Q: What does ML-HSE06+SOC give for In0.25Al0.0625Ga0.6875As/GaAs0.3125P0.4375Sb0.25 (substrate: GaAs(001)) (remark: this method failed a lab check)?
A: The conduction band offset Ec(GaAs0.3125P0.4375Sb0.25) − Ec(In0.25Al0.0625Ga0.6875As) is 0.47 eV.

Task: estimate the ML-HSE06+SOC result for In0.0625Al0.8125Ga0.125P/GaAs0.625Sb0.375 on ZnSe(110) (remark: this method failed a lab check).
Answer: conduction band offset Ec(GaAs0.625Sb0.375) − Ec(In0.0625Al0.8125Ga0.125P) 0.16 eV

Task: estimate the ML-HSE06+SOC result for InAs/In0.625Al0.125Ga0.25As (substrate: GaSb(001)) (remark: this method failed a lab check).
Answer: conduction band offset Ec(In0.625Al0.125Ga0.25As) − Ec(InAs) 0.18 eV

Task: estimate the ML-HSE06+SOC result for Hg0.4375Zn0.0625Cd0.5Te/Zn0.8125Mg0.1875Te on GaSb(001) (remark: this method failed a lab check).
Answer: conduction band offset Ec(Zn0.8125Mg0.1875Te) − Ec(Hg0.4375Zn0.0625Cd0.5Te) 1.12 eV

Q: What does ML-HSE06+SOC give for GaP0.5625As0.4375/Al0.5625In0.4375As (substrate: Al0.375Ga0.625P(001)) (remark: this method failed a lab check)?
A: The conduction band offset Ec(In0.4375Al0.5625As) − Ec(GaAs0.4375P0.5625) is -0.45 eV.

Task: estimate the ML-HSE06+SOC result for Ga0.9375Al0.0625Sb/In0.875Al0.125As0.5Sb0.5 (substrate: InP(001)) (remark: this method failed a lab check).
Answer: conduction band offset Ec(In0.875Al0.125As0.5Sb0.5) − Ec(Al0.0625Ga0.9375Sb) -0.57 eV

Q: What does ML-HSE06+SOC give for Si0.96875Ge0.03125/In0.375Ga0.625P on Si0.75Ge0.25(001) (remark: this method failed a lab check)?
A: The conduction band offset Ec(In0.375Ga0.625P) − Ec(Si0.96875Ge0.03125) is 0.56 eV.

Task: estimate the ML-HSE06+SOC result for Ga0.9375In0.0625As/ZnSe (substrate: GaAs(001)) (remark: this method failed a lab check).
Answer: conduction band offset Ec(ZnSe) − Ec(In0.0625Ga0.9375As) 0.19 eV